{"compound": "BaMgCo(PO4)2", "space_group": "#2", "method": "ML-r²SCAN+U and HSE06", "electronic part of the polarisability (α_el) [Å³ per formula unit]": 14.7}
{"compound": "Cs9Sn4Sb8", "space_group": "#217", "method": "ML-DFT-r2SCAN", "mean sound velocity v_m [km s⁻¹]": 1.41}